Calculated results with some random noise added

compound, space group, system, theory, remark, result
monoclinic HfZrO4, Pc, "fluorine–nitrogen complex (F_O–N_O), chemically ordered alloy", approximate HSE06 hybrid DFT, -, binding energy (positive if they attract) (F_O(-1) + N_O(-1) → F_O–N_O(-2)) -0.04 eV
diamond cubic Si, Fd-3m, Al on Si's site next to C on Si's site, approximate HSE06 hybrid DFT, -, binding energy (positive if they attract) (Fermi level at mid-gap) 0.81 eV
MgO, -, lithium–vacancy complex (Li_Mg–V_Mg), approximate HSE06 hybrid DFT, the host may rearrange around Li_Mg–v_Mg(+1), binding energy (positive if they attract) (Li_Mg(0) + v_Mg(+1) → Li_Mg–v_Mg(+1)) 0.83 eV
4H-SiC, P6_3mc, sulfur–scandium complex (S_C–Sc_Si), approximate HSE06 hybrid DFT, -, binding energy (positive if they attract) (S_C(+2) + Sc_Si(-1) → S_C–Sc_Si(+1)) 1.67 eV
zinc-blende AlAs, F-43m, Be on Al's site next to Si on Al's site, approximate HSE06 hybrid DFT, -, binding energy (positive if they attract) (between neutral defects) 2.41 eV
m-HfO2, -, nitrogen–tin complex (N_O–Sn_Hf), approximate HSE06 hybrid DFT, -, binding energy (positive if they attract) (N_O(-1) + Sn_Hf(0) → N_O–Sn_Hf(-1)) 0.57 eV
InP, -, carbon–phosphorus complex (C_P–P_In), approximate HSE06 hybrid DFT, -, binding energy (positive if they attract) (C_P(-1) + P_In(0) → C_P–P_In(-1)) 1.01 eV
Ga2O3, C2/m, "Pd migration by the interstitial mechanism, β-phase, charge 0", approximate r2SCAN meta-GGA, -, migration barrier (along [0 1 0]) 0.23 eV
Ge, -, carbon–lithium complex (C_Ge–Li_i), approximate HSE06 hybrid DFT, -, binding energy (positive if they attract) (Fermi level at mid-gap) -0.1 eV
GaN, P63mc, "Zr migration by the vacancy mechanism, wurtzite, on Ga's site, paired with a vacancy of Ga, charge -2", approximate HSE06 hybrid DFT, -, migration barrier (in all three dimensions) 2.53 eV
monoclinic ZrO2, -, fluorine–scandium complex (F_O–Sc_Zr), approximate HSE06 hybrid DFT, -, binding energy (positive if they attract) (F_O(+1) + Sc_Zr(-1) → F_O–Sc_Zr(0)) 0.5 eV
α-quartz SiO2, -, hafnium–hafnium complex (Hf_Si–Hf_Si), approximate HSE06 hybrid DFT, -, binding energy (positive if they attract) (Hf_Si(0) + Hf_Si(0) → Hf_Si–Hf_Si(0)) -0.11 eV
θ-Al2O3, C2/m, "diffusion of aluminum-site germanium via aluminum vacancies, -2 charge state", approximate r2SCAN meta-GGA, -, migration barrier (along [0 1 0]) 2.87 eV
cubic Y2O3, Ia-3, nitrogen–vacancy complex (N_O–V_O), approximate HSE06 hybrid DFT, -, transition level below conduction band (-1/-2) 0.13 eV
β-Si3N4, -, phosphorus–vacancy complex (P_Si–V_N), approximate HSE06 hybrid DFT, P_Si–v_N can rearrange into a lower defect, binding energy (positive if they attract) (P_Si(+1) + v_N(+1) → P_Si–v_N(+2)) 0.32 eV
molybdenite (MoS2), P6_3/mmc, tungsten–vacancy complex (W_Mo–V_S), approximate HSE06 hybrid DFT, -, binding energy (positive if they attract) (W_Mo(0) + v_S(0) → W_Mo–v_S(0)) -0.1 eV
AlN, -, lithium–silicon complex (Li_Al–Si_Al), approximate HSE06 hybrid DFT, -, binding energy (positive if they attract) (Li_Al(0) + Si_Al(+1) → Li_Al–Si_Al(+1)) 0.37 eV
hexagonal La2O3, -, zirconium–vacancy complex (Zr_La–V_La), approximate HSE06 hybrid DFT, -, transition level above valence band (-2/-3) 4.77 eV
ZrSiO4, I41/amd, vacancy of O next to a vacancy of Si, approximate HSE06 hybrid DFT, the host may rearrange around v_O–v_Si(+1); v_O–v_Si can rearrange into a lower defect, transition level above valence band (+1/-2) 2.12 eV
InGaZnO4, P2/m, "Hf on In's site next to W on In's site, an ordered alloy", approximate HSE06 hybrid DFT, -, binding energy (positive if they attract) (between neutral defects) 0.13 eV
rutile TiO2, P42/mnm, Ga on Ti's site next to Nb on Ti's site, approximate HSE06 hybrid DFT, sensitive to the host's soft mode, binding energy (positive if they attract) (Ga_Ti(0) + Nb_Ti(+1) → Ga_Ti–Nb_Ti(+1)) 0.14 eV
wurtzite BeO, P6_3mc, missing beryllium atom, approximate HSE06 hybrid DFT, -, transition level below conduction band (+1/0) 9 eV
sphalerite (ZnS), -, chlorine–vacancy complex (Cl_S–V_S), approximate HSE06 hybrid DFT, the host may rearrange around Cl_S–v_S(0), binding energy (positive if they attract) (Cl_S(+1) + v_S(-1) → Cl_S–v_S(0)) 0.49 eV
alpha-quartz GeO2, -, aluminum–aluminum complex (Al_Ge–Al_Ge), approximate HSE06 hybrid DFT, the host may rearrange around Al_Ge–Al_Ge(0), binding energy (positive if they attract) (between neutral defects) 0.52 eV